Surrogate-model predictions

alpha-quartz SiO2 (space group P3221), (B_{Si}–Y_{Si}) defect complex; ML-estimated HSE06 hybrid DFT (remark: shallow levels aren't counted); transition level ε(0/+1) measured down from the CBM 6.72 eV
monoclinic HfO2 (space group P21/c), (Ag_{Hf}–Sc_{Hf}) defect complex; estimated HSE06 hybrid DFT (remark: shallow levels aren't counted); transition level ε(−1/0) measured down from the CBM 4.83 eV
zinc blende GaAs, (As_{Ga}–Cl_{As}) defect complex; ML-estimated HSE06 hybrid DFT (remark: shallow levels aren't counted); transition level ε(+1/+2) measured down from the CBM 0.49 eV
zinc blende Si0.5Ge0.5, (Pd_{Si}–Pt_{Si}) defect complex, chemically ordered alloy; ML-estimated HSE06 hybrid DFT (remark: shallow levels aren't counted); transition level ε(−2/−1) measured down from the CBM 0.34 eV
wurtzite GaN (space group P63mc), (Ge_{Ga}–Ni_{Ga}) defect complex; estimated HSE06 hybrid DFT (remark: shallow levels aren't counted); transition level ε(0/+1) measured down from the CBM 2.7 eV
bromellite (BeO), (B_{Be}–Li_{i}) defect complex; ML-HSE06 hybrid DFT (remark: shallow levels aren't counted); transition level ε(0/+2) measured down from the CBM 3.54 eV
beta-Ga2O3, (C_{O}–v_{Ga}) defect complex; ML-estimated HSE06 hybrid DFT (remark: shallow levels aren't counted); transition level ε(−1/+1) measured down from the CBM 0.76 eV
2H-MoS2 (space group P63/mmc), Ca on Mo's site next to Si on Mo's site; estimated HSE06 hybrid DFT (remark: shallow levels aren't counted); transition level ε(−2/−1) measured down from the CBM 0.81 eV
theta-Al2O3, (Cu_{Al}–Mo_{Al}) defect complex; ML-HSE06 hybrid DFT (remark: shallow levels aren't counted); transition level ε(−1/0) measured down from the CBM 3.2 eV
ordered Hf0.5Zr0.5O2 (space group Pc), (Y_{Zr}–K_{i}) defect complex, chemically ordered alloy; estimated HSE06 hybrid DFT (remark: shallow levels aren't counted); transition level ε(−2/0) measured down from the CBM 0.17 eV
bixbyite In2O3, (Fe_{i}–Ni_{i}) defect complex; ML-HSE06 hybrid DFT (remark: shallow levels aren't counted); transition level ε(+1/+2) measured down from the CBM 0.46 eV
Si2N2O (space group Cmc21), In on Si's site next to Te on N's site; ML-predicted HSE06 hybrid DFT (remark: shallow levels aren't counted); transition level ε(+2/+3) measured down from the CBM 6.51 eV